ML estimates for possibly hypothetical materials (not simulated directly).

When a hexagonal MoTe$_{2}$(0001)/AgAlTe$_{2}$(110) junction is calculated with ML-r2SCAN+rVV10 with HSE06 band edges, the valence band discontinuity ΔE$_{v}$ (positive if higher in MoTe$_{2}$) is 0.4 eV.

We ran ML-r2SCAN+rVV10 with HSE06 band edges on a ZnCr$_{2}$O$_{4}$(100)/RbF(100) junction and found that its valence band discontinuity ΔE$_{v}$ (positive if higher in ZnCr$_{2}$O$_{4}$) is 2.1 eV.

When an orthorhombic BaTiO$_{3}$(010)/CuGaSe$_{2}$(103) junction is calculated with ML-r2SCAN+rVV10 with HSE06 band edges, the valence band discontinuity ΔE$_{v}$ (positive if higher in BaTiO$_{3}$) is -2.9 eV.

We ran ML-r2SCAN+rVV10 with HSE06 band edges on a MgAl$_{2}$O$_{4}$(100)/GaP(110) junction and found that its valence band discontinuity ΔE$_{v}$ (positive if higher in MgAl$_{2}$O$_{4}$) is -3.6 eV.

We ran ML-r2SCAN+rVV10 with HSE06 band edges on an AlN(11$\bar{2}$0)/tetragonal HfO$_{2}$(001) junction and found that its valence band discontinuity ΔE$_{v}$ (positive if higher in AlN) is 1.4 eV.

When an AgCl(100)/AcOCl(001) junction is calculated with ML-r2SCAN+rVV10 with HSE06 band edges, the valence band discontinuity ΔE$_{v}$ (positive if higher in AgCl) is 1.2 eV.

We ran ML-r2SCAN+rVV10 with HSE06 band edges on a monoclinic HfO$_{2}$(11$\bar{1}$)/FeF$_{2}$(001) junction and found that its valence band discontinuity ΔE$_{v}$ (positive if higher in HfO$_{2}$) is -1.8 eV.

We ran ML-r2SCAN+rVV10 with HSE06 band edges on a MgSc$_{2}$S$_{4}$(100)/BaO(100) junction and found that its valence band discontinuity ΔE$_{v}$ (positive if higher in MgSc$_{2}$S$_{4}$) is -0.9 eV.

When a CaZn$_{2}$As$_{2}$(10$\bar{1}$1)/cubic CdS(110) junction is calculated with ML-r2SCAN+rVV10 with HSE06 band edges, the valence band discontinuity ΔE$_{v}$ (positive if higher in CaZn$_{2}$As$_{2}$) is 1.8 eV.

We ran ML-r2SCAN+rVV10 with HSE06 band edges on a GeSe(100)/GaBO$_{3}$(10$\bar{1}$1) junction and found that its valence band discontinuity ΔE$_{v}$ (positive if higher in GeSe) is 4.0 eV.

When a KAs(001)/In$_{2}$Ge$_{2}$O$_{7}$(010) junction is calculated with ML-r2SCAN+rVV10 with HSE06 band edges, the valence band discontinuity ΔE$_{v}$ (positive if higher in KAs) is 3.5 eV.

When a CuGaS$_{2}$(110)/Ge$_{2}$As$_{2}$Te$_{5}$(0001) junction is calculated with ML-r2SCAN+rVV10 with HSE06 band edges, the valence band discontinuity ΔE$_{v}$ (positive if higher in CuGaS$_{2}$) is -0.6 eV.

We ran ML-r2SCAN+rVV10 with HSE06 band edges on an InGaP$_{2}$(001) [zincblende (100)]/SrTiO$_{3}$(110) junction, coincidence cell 2 and found that its valence band discontinuity ΔE$_{v}$ (positive if higher in InGaP$_{2}$) is 2.8 eV.

When a SrHBr(001)/CuRhO$_{2}$(11$\bar{2}$0) junction is calculated with ML-r2SCAN+rVV10 with HSE06 band edges, the valence band discontinuity ΔE$_{v}$ (positive if higher in SrHBr) is -1.5 eV.

We ran ML-r2SCAN+rVV10 with HSE06 band edges on a Cu$_{2}$MgSiS$_{4}$(010)/FeS$_{2}$(100) junction and found that its valence band discontinuity ΔE$_{v}$ (positive if higher in Cu$_{2}$MgSiS$_{4}$) is 0.4 eV.

We ran ML-r2SCAN+rVV10 with HSE06 band edges on a Nb$_{2}$O$_{5}$(100)/Si(110) junction and found that its valence band discontinuity ΔE$_{v}$ (positive if higher in Nb$_{2}$O$_{5}$) is -3.2 eV.

We ran ML-r2SCAN+rVV10 with HSE06 band edges on a BaF$_{2}$(111)/PbSb$_{2}$O$_{6}$(10$\bar{1}$2) junction and found that its valence band discontinuity ΔE$_{v}$ (positive if higher in BaF$_{2}$) is -2.7 eV.

We ran ML-r2SCAN+rVV10 with HSE06 band edges on a BaSiN$_{2}$(010)/MgO$_{2}$H$_{2}$(0001) junction and found that its valence band discontinuity ΔE$_{v}$ (positive if higher in BaSiN$_{2}$) is 3.6 eV.

We ran ML-r2SCAN+rVV10 with HSE06 band edges on a FeAs$_{2}$(101)/Ge(100) junction and found that its valence band discontinuity ΔE$_{v}$ (positive if higher in FeAs$_{2}$) is -0.7 eV.

When a GeAsSe(001)/GaP(110) junction is calculated with ML-r2SCAN+rVV10 with HSE06 band edges, the valence band discontinuity ΔE$_{v}$ (positive if higher in GeAsSe) is -0.6 eV.

When P21/m ZrS3(001) on Fd-3m ZnGa2O4(110), fit 2 is calculated with ML-r2SCAN+rVV10 with HSE06 band edges, the valence band discontinuity ΔE$_{v}$ (positive if higher in ZrS$_{3}$) is 1.4 eV.

When a TiO$_{2}$(112) [I4$_{1}$/amd]/XeIF$_{7}$(001) junction is calculated with ML-r2SCAN+rVV10 with HSE06 band edges, the valence band discontinuity ΔE$_{v}$ (positive if higher in TiO$_{2}$) is 2.1 eV.

We ran ML-r2SCAN+rVV10 with HSE06 band edges on a Nb$_{2}$O$_{5}$(100)/Mg$_{4}$Nb$_{2}$O$_{9}$(0001) junction and found that its valence band discontinuity ΔE$_{v}$ (positive if higher in Nb$_{2}$O$_{5}$) is -0.8 eV.

We ran ML-r2SCAN+rVV10 with HSE06 band edges on a CaTiO$_{3}$(010)/GdTaO$_{4}$(001) junction (remark: 4f levels left out) and found that its valence band discontinuity ΔE$_{v}$ (positive if higher in CaTiO$_{3}$) is 0.6 eV.

When a NbFeSb(110)/MgIn$_{2}$S$_{4}$(100) junction is calculated with ML-r2SCAN+rVV10 with HSE06 band edges, the valence band discontinuity ΔE$_{v}$ (positive if higher in NbFeSb) is 1.7 eV.

When an InGaN$_{2}$(100) [wurtzite (11-20)]/HfSiO$_{4}$(110) junction is calculated with ML-r2SCAN+rVV10 with HSE06 band edges, the valence band discontinuity ΔE$_{v}$ (positive if higher in InGaN$_{2}$) is 2.8 eV.

We ran ML-r2SCAN+rVV10 with HSE06 band edges on a BaGeF$_{6}$(10$\bar{1}$0)/Cu$_{2}$CdSiTe$_{4}$(110) junction and found that its valence band discontinuity ΔE$_{v}$ (positive if higher in BaGeF$_{6}$) is -5.9 eV.

We ran ML-r2SCAN+rVV10 with HSE06 band edges on a RbTbSe$_{2}$(10$\bar{1}$4)/MgTe$_{2}$(110) junction, coincidence cell 2 (remark: 4f levels left out) and found that its valence band discontinuity ΔE$_{v}$ (positive if higher in RbTbSe$_{2}$) is -0.3 eV.

We ran ML-r2SCAN+rVV10 with HSE06 band edges on a RbN$_{3}$(112)/InP(111)B junction and found that its valence band discontinuity ΔE$_{v}$ (positive if higher in RbN$_{3}$) is -1.9 eV.

When a LaYO$_{3}$(110)/HfS$_{2}$(0001) junction is calculated with ML-r2SCAN+rVV10 with HSE06 band edges, the valence band discontinuity ΔE$_{v}$ (positive if higher in LaYO$_{3}$) is 0.5 eV.

When a rhombohedral Ga$_{2}$O$_{3}$(01$\bar{1}$2)/CoAsS(100) junction, coincidence cell 2 is calculated with ML-r2SCAN+rVV10 with HSE06 band edges, the valence band discontinuity ΔE$_{v}$ (positive if higher in Ga$_{2}$O$_{3}$) is -2.4 eV.

We ran ML-r2SCAN+rVV10 with HSE06 band edges on I41/amd TiO2(112) on Cmcm Ta3N5(001) and found that its valence band discontinuity ΔE$_{v}$ (positive if higher in TiO$_{2}$) is -2.2 eV.